Learned estimates of DFT results for possibly hypothetical materials (not first-principles results).

When amorphous Si81Ge16Ni3 oxide is calculated with ML-r2SCAN+rVV10 (remark: a learned potential made the glass), the Young's modulus of elasticity is 64 GPa.
When ordered TiCl₁.₅Br₀.₅ [Pmn2₁, No. 31] is calculated with ML-r2SCAN+U+rVV10, the effective hole mass is 11.8 mₑ.
We ran ML-r2SCAN+rVV10 on the (101) surface plane of Mn₃CP [Cmcm, No. 63] and found that its work function φ is 4.44 eV.
We ran an ML model of a dielectric-dependent hybrid + spin-orbit coupling on NaTaO3/YGaO3 on YSc0.25In0.75O3(001) (remark: this method failed a lab check) and found that its Ec(YGaO₃) - Ec(NaTaO₃) is 1.46 eV.